crystal; symmetry; system; theory; remark; result
TlAuCl₂; #166; -; ML-DFT (r2SCAN); -; bulk modulus 16.7 GPa
Cu₅In; #189; -; ML-DFT (r2SCAN); -; formation energy 0.03 eV/atom
Cu₂In₂O₅; #1; 300 K; ML-r²SCAN+U; -; isotopically pure lattice thermal conductivity 8.0 W/(m K)
K₂YU₄FeO₁₆; #4; -; ML-hybrid DFT (HSE06); -; electronic permittivity 4.10
ZnScGaTiO₆; #2; -; ML-DFT (r2SCAN); without LO-TO splitting; highest zone-center phonon frequency 750 cm-1
CaYIn₃Cu₃; #148; (101̄7) face; ML-DFT (r2SCAN); -; surface energy 0.96 J/m2
Ce₂TiN₃; #164; (0001) face; ML-DFT (r2SCAN); -; adsorption energy of F by r2SCAN -3.14 eV
ZrZn₈; #139; -; ML-DFT (r2SCAN); -; plasma frequency 5.17 eV
Y₀.₅Bi₀.₅ScO₃/SrGeO₃ interface, strained to SrTiO₃ (001); -; -; an ML model of a dielectric-dependent hybrid+SOC; this method failed a lab check; hole barrier from the first layer into the second 0.98 eV
C₉H₂₇Si₃Cu; #155; -; ML-r²SCAN+rVV10; -; formation energy -0.14 eV/atom
ordered Hf₀.₈Ti₀.₂N; #12; neutral V(N), at the N-rich extreme; ML-DFT (r2SCAN); -; formation energy 3.38 eV
Sc₅Pb₃ on a diamond(001) substrate; -; -; ML-DFT (r2SCAN); -; interface energy 3.04 J/m²